Properties predicted by machine learning for known or invented materials (not simulated directly):

WMoO6 (Amm2), Mo and W on each other's sites, charge: 0 by ML-r2SCAN => swap energy ΔE<sub>swap</sub> for two nearby atoms -0.05 eV
Sn8P6HF (Immm), P and Sn on each other's sites, charge: 0 by ML-r²SCAN+rVV10 => swap energy ΔE<sub>swap</sub> for two nearby atoms 0.99 eV